Estimates for ideal, clean interfaces

Compound	Theory	Remark	Interfacial work of separation [J m-2]
orthorhombic Ti₆Ge₅(010)/fcc Cu(111)	ML-estimated r2SCAN+rVV10	-	2.77
P63/mmc Zr(0001) on Im-3m W(111)	ML-estimated r2SCAN+rVV10	-	4.7
tetragonal Sn(101)/cubic Si(100)	ML-estimated r2SCAN+rVV10	this method failed a lab check: work of separation	1.51
H-phase Ti₂AlN(0001)/orthorhombic Pd₂B(110)	ML-estimated r2SCAN+rVV10	-	4.07
hexagonal YCu₅(101̄0)/tetragonal HfSiS(001)	ML-estimated r2SCAN+rVV10	-	1.55
film of CoAl(110) on CrB-structured TaB(101)	ML-estimated r2SCAN+rVV10	this method has passed no lab check, and failed one on pairs that react	3.86
cubic Co₂MnGa(100)/cubic LaPd₃(100)	ML-estimated r2SCAN+rVV10	-	4.47
I4/mmm Pt2Si(100) on I-42d CdSnAs2(100)	ML-estimated r2SCAN+rVV10	this method failed a lab check: work of separation	1.7